{"formula": "amorphous HfO2 with a PbBi overlayer", "xc": "ML-r2SCAN meta-GGA", "remark": "a learned potential made the glass", "unrelaxed work of separation [J/m²]": 0.21}
{"formula": "Re3Ta on amorphous HfO2", "xc": "ML-r2SCAN meta-GGA", "remark": "a learned potential made the glass", "unrelaxed work of separation [J/m²]": 3.16}
{"formula": "amorphous SiO2 with a crystalline OsW overlayer", "xc": "ML-r2SCAN meta-GGA", "remark": "a learned potential made the glass", "unrelaxed work of separation [J/m²]": 1.51}
{"formula": "amorphous HfO2 with a crystalline Re3Ti overlayer", "xc": "ML-r2SCAN meta-GGA", "remark": "a learned potential made the glass", "unrelaxed work of separation [J/m²]": 3.17}